Estimated by a model fitted to DFT

estimated r2SCAN+rVV10 run on Pmmn Cu₃Al (100)/Pnma Ni₃B (001) finished: separation work = 3.9 J/m^2